Calculated results with some random noise added

approximate HSE06 run on wurtzite AlN, single Y atom replacing Al and Ti substituting for Al side by side finished: +1/0 thermodynamic level (from VBM) = 3.11 eV
approximate HSE06 run on diamond, complex of the O_C substitutional defect and Ge on the C sublattice at nearest-neighbour separation finished: transition level above valence band (-1/-2) = 4.22 eV
approximate HSE06 run on β-Ga2O3, complex of a beryllium atom occupying a gallium site and silicon in place of one gallium atom finished: defect-pair binding energy for Be_Ga(0) + Si_Ga(+1) → Be_Ga–Si_Ga(+1) = 0.21 eV
approximate r2SCAN run on CaF2 (space group Fm-3m), S_i, q = +2, fluorite-type finished: diffusion barrier (in all three dimensions) = 1.05 eV
approximate HSE06 run on α-quartz SiO2, Ge_Si-V_O complex finished: 0/-1 level relative to the VBM = 6.85 eV
approximate DFT-HSE06 run on 4H-carborundum, pair made of B substituting for Si and vanadium substituting for Si finished: transition level ε(0/-) measured from the VBM = 1.6 eV
approximate r2SCAN run on Al2O3, Ta(i), q = +2, θ-phase, unpaired electrons: 1 finished: migration barrier (along [0 0 1]) = 1.31 eV
approximate HSE06 run on monoclinic HfO2, nearest-neighbour configuration of S substituting for O and the Ba_Hf substitutional defect finished: binding energy with the Fermi level at mid-gap = 0.7 eV
approximate HSE06 run on alpha-quartz GeO2 (space group P3121), P at a site normally held by Ge and one P atom in place of a host Ge atom on neighbouring sites (remark: the host may rearrange around P_Ge–P_Ge(0); the host may rearrange around P_Ge(-1)) finished: energy released by the reaction P_Ge(-1) + P_Ge(+1) → P_Ge–P_Ge(0) = 1.35 eV
approximate HSE06 run on rutile TiO2, substitutional Al on the Ti site next to one H atom in an interstitial position (remark: sensitive to the host's soft mode) finished: neutral-state association energy = 2.95 eV
approximate HSE06 run on h-BN, nitrogen substituting for boron paired with a boron vacancy (remark: v_B can rearrange into a lower defect) finished: defect-pair binding energy for N_B(0) + v_B(-2) → N_B–v_B(-2) = 1.06 eV
approximate HSE06 run on monoclinic ZrO2 (space group P21/c), Ga on Zr's site (remark: the host may rearrange around Ga_Zr(+1)) finished: transition level above valence band (+1/0) = -0.01 eV